Task: estimate the ML-r2SCAN result for MgZr deposited on HfSiO$_4$ (remark: a learned potential made the glass).
Answer: unrelaxed interfacial separation energy per unit area 1.52 J m⁻²

Q: What does ML-r2SCAN give for Ta$_3$Hf deposited on Al$_2$O$_3$ (remark: a learned potential made the glass)?
A: The unrelaxed interfacial separation energy per unit area is 3.41 J m⁻².

Task: estimate the ML-r2SCAN result for Be3Lu on amorphous ZrO2 (remark: a learned potential made the glass).
Answer: unrelaxed interfacial separation energy per unit area 3.86 J m⁻²

Q: What does ML-r2SCAN give for largely disordered Ag$_3$V deposited on Al$_2$O$_3$, interfacial oxygen 7 nm⁻² (remark: a learned potential made the glass)?
A: The unrelaxed interfacial separation energy per unit area is 2.54 J m⁻².